Predictions of a model fitted to DFT:

orthorhombic GaAgBr₂Cl₂ in Fdd2, no. 43, (100) slab, from the bulk band edges / ML-r²SCAN+rVV10 / ionization potential 7.17 eV
tetragonal Ga₄SnAs₂Se in I4̄2m, no. 121 / ML-r²SCAN+rVV10 (remark: without LO-TO splitting) / maximum zone-center phonon frequency (no LO-TO splitting) 265 1/cm
amorphous Fe63B16Sb15Bi6 oxide / ML-r²SCAN with HSE06's shift (remark: a learned potential made the glass; this method failed a lab check) / predicted Tauc gap 3.83 eV
HfSi₂ deposited on AlP(001) / ML-r²SCAN / interface energy E_int 0.45 J m⁻²
orthorhombic NdVAl₄ in Cmcm, no. 63 / ML-r²SCAN, from the Fermi surface / mean intraband plasma frequency 2.29 eV
Immm Rb2PtS2(011) on I41/amd LuPO4(100) / ML-r²SCAN+rVV10 with HSE06 band edges / hole barrier from Rb₂PtS₂ into LuPO₄ 4.33 eV
tetragonal Th₄Ge₃N₂ in I4/mmm, no. 139 / ML-GGA-PBEsol / elastic shear modulus 43.8 GPa
hexagonal SnGeO₃ in P6₁22, no. 178 / ML-r²SCANh / high-frequency relative permittivity 4.02
rhombohedral indium sesquitelluride (In₂Te₃) in R3̄c, no. 167, tellurium vacancy (V_{Te}) diffusion, ion charge: -2, path: the easiest / ML-HSE06 on a learned potential's paths / migration barrier 0.78 eV
Th3MnC in Cmcm, (010) surface / ML-r²SCAN / work function 3.13 eV
GaP₁₋ₓSbₓ (x = 0.625)/InₓGa₁₋ₓAs (x = 0.125) on GaAs(001) / ML-HSE06 + SOC (remark: this method failed a lab check) / hole barrier from GaP₀.₃₇₅Sb₀.₆₂₅ into In₀.₁₂₅Ga₀.₈₇₅As 0.60 eV
Sr deposited on Ga₂AsP(001) / ML-r²SCAN / interface energy E_int -2.39 J m⁻²
rhombohedral PdZr₇Te₁₆O₆₄ in R3, no. 146 / ML-HSE06 / predicted electronic band gap 3.00 eV
orthorhombic strontium gallium sulfide (SrGa₂S₄) in Cccm, no. 66, (101) slab / ML-r²SCAN+rVV10 / ionization potential 6.37 eV
cubic MnAs₂ in Pa3̄, no. 205 / ML-r²SCAN / elastic shear modulus 45.2 GPa
Ba2SeO in R-3m, Se vacancy / ML-HSE06 (remark: further charges may be stable) / transition level ε(+/0) measured from the VBM 2.81 eV